# Surrogate-model predictions for possibly hypothetical materials (not first-principles results)

CsNaO in I4/mmm
functional: ML-DFT (r2SCAN)
mh*: 4.9 mₑ

a-W73Ti17Fe10
functional: ML-DFT (r2SCAN)
remark: a learned potential made the glass
mass density (ρ): 15.53 g/cm³

LuHf–Al2O3 interface
functional: ML-DFT (r2SCAN)
remark: a learned potential made the glass
unrelaxed work of separation: 3.97 J m⁻²

Cs2RbMgH5 in Immm
functional: ML-DFT (r2SCAN)
mh*: 1.13 mₑ

HfSe3(001) (P21/m) on MoTe2(0001) (P63/mmc), fit 2
functional: ML-r²SCAN+rVV10
remark: this method failed a lab check
ideal work of separation: 0.31 J m⁻²

(0001) TlScTe2 surface in R-3m, from the bulk band edges
functional: ML-hybrid DFT (HSE06)
ionization potential (IP): 3.11 eV

amorphous Ti65Ge26Al9 oxide
functional: ML-r²SCAN+rVV10
remark: a learned potential made the glass
mass density (ρ): 3.91 g/cm³

melt-quenched amorphous Ga12Se81S7
functional: ML-r²SCAN+D3
remark: a learned potential made the glass
formation energy per atom: -0.09 eV per atom

YZr2Nb in P4/mmm
functional: ML-DFT (r2SCAN)
formation energy per atom: 0.11 eV per atom

(015) Hf2ZrN surface in Immm
functional: ML-DFT (r2SCAN)
workfunction: 3.53 eV

Ca(001) on top of C-terminated Ti3AlC(001)
functional: ML-r²SCAN+rVV10
remark: this method failed a lab check
ideal work of separation: 1.64 J m⁻²

(01-12) AgAlO2 surface in R-3m
functional: an ML model of the study of adsorption in HSE06 (starting from r²SCAN's structures)
HSE06 ΔE_ads(N): 3.80 eV